{"formula": "Ba₂Zn(BO₃)₂", "sg": "No. 12", "case": "missing O atom", "xc": "ML-DD-RSH-CAM", "remark": "further charges may be stable", "transition level ε(+1/0) measured from the VBM [eV]": 4.51}
{"formula": "ZnInAsTe", "sg": "No. 160", "case": "interstitial H", "xc": "ML-DFT-HSE06", "remark": "further charges may be stable", "transition level ε(+1/0) measured from the VBM [eV]": 1.01}
{"formula": "Sc5Sb3O12", "sg": "I-43m", "case": "Cl on O's site", "xc": "ML-DFT-HSE06", "remark": "further charges may be stable", "transition level ε(+1/0) measured from the VBM [eV]": 2.94}
{"formula": "InGaP₂", "sg": "No. 26", "case": "native In interstitial", "xc": "ML-DFT-HSE06", "remark": "further charges may be stable", "transition level ε(+1/0) measured from the VBM [eV]": 1.78}
{"formula": "KNaLiPS₄", "sg": "No. 82", "case": "substitutional Zn on the Na site", "xc": "ML-r²SCAN+rVV10 with HSE06 band edges", "remark": "further charges may be stable", "transition level ε(+1/0) measured from the VBM [eV]": 2.78}
{"formula": "La₂WO₆", "sg": "No. 14", "case": "native W interstitial", "xc": "ML-DFT-HSE06", "remark": "further charges may be stable", "transition level ε(+1/0) measured from the VBM [eV]": 4.03}
{"formula": "Sr₅As₂S₂", "sg": "No. 12", "case": "substitutional In on the Sr site", "xc": "ML-DFT-HSE06", "remark": "further charges may be stable", "transition level ε(+1/0) measured from the VBM [eV]": 1.09}
{"formula": "NaVO₂F₂", "sg": "No. 4", "case": "substitutional Cl on the O site", "xc": "ML-r²SCAN with HSE06 band edges", "remark": "further charges may be stable", "transition level ε(+1/0) measured from the VBM [eV]": 2.48}
{"formula": "NiMoO₄", "sg": "No. 13", "case": "Mo-on-Ni antisite", "xc": "ML-r²SCAN with HSE06 band edges", "remark": "further charges may be stable", "transition level ε(+1/0) measured from the VBM [eV]": 3.05}
{"formula": "Ba₄Hf₃O₁₀", "sg": "No. 139", "case": "substitutional Nb on the Hf site", "xc": "ML-DD-RSH-CAM", "remark": "further charges may be stable", "transition level ε(+1/0) measured from the VBM [eV]": 4.53}
{"formula": "Sr2GaSbO6", "sg": "I4/m", "case": "V on Ga's site", "xc": "ML-DD-RSH-CAM", "remark": "further charges may be stable", "transition level ε(+1/0) measured from the VBM [eV]": 2.65}
{"formula": "AgBe₂AlTe₄", "sg": "No. 121", "case": "substitutional Sr on the Ag site", "xc": "ML-r²SCAN with HSE06 band edges", "remark": "further charges may be stable", "transition level ε(+1/0) measured from the VBM [eV]": 2.08}